compound, functional, remark, formation energy E_f [eV per atom]
amorphous Ga34Ge16S41Se9, ML-r2SCAN+rVV10, a learned potential made the glass, -0.48
"non-crystalline Si0.596C0.333N0.07:H (43 at.% H, 2.214 g/cm3)", ML-r2SCAN+rVV10, a learned potential made the glass, -0.04
amorphous Zr37B51Ta12, ML-r2SCAN, a learned potential made the glass, -0.44
"non-crystalline Si-Hf-In (7 at.% Hf and 7 at.% In, balance Si)", ML-r2SCAN+rVV10, a learned potential made the glass, 0.17
"non-crystalline titanium strontium germanium oxide (Sr/(Ti+Sr+Ge) = 0.33, Ge/(Ti+Sr+Ge) = 0.03)", ML-r2SCAN+rVV10, a learned potential made the glass, -3.33
non-crystalline Y-B-O (cation ratio Y:B = 79:21), ML-r2SCAN+rVV10, a learned potential made the glass, -3.62
"non-crystalline SiBON (31.7 at.% Si, 7.9 at.% B, 30.8 at.% O and 29.6 at.% N)", ML-r2SCAN+rVV10, a learned potential made the glass, -1.87
amorphous Al58Hf42 oxynitride with 39% N, ML-r2SCAN+rVV10, a learned potential made the glass, -2.63
amorphous Si80Sr14Ti6 oxide, ML-r2SCAN+rVV10, a learned potential made the glass, -3.04
non-crystalline La-Bi-O (cation ratio La:Bi = 78:22), ML-r2SCAN+rVV10, a learned potential made the glass, -3.13
amorphous B37H24C30N9 at 2.065 g/cm³, ML-r2SCAN+rVV10, a learned potential made the glass, 0.02
non-crystalline lanthanum hafnium oxide (La0.89Hf0.11O1.555), ML-r2SCAN+rVV10, a learned potential made the glass, -3.69